Machine-learning estimates, not calculations

surrogate r²SCAN+rVV10 gives Fd-3m LaRu2(110) on P6/mmm TiB2(0001) a work of separation per unit area of 5.8 J/m².

surrogate r²SCAN+rVV10 predicts that HfB₂(101̄1)/K₂Se(110) (remark: this method failed a lab check: work of separation) has a work of separation per unit area of 0.9 J/m².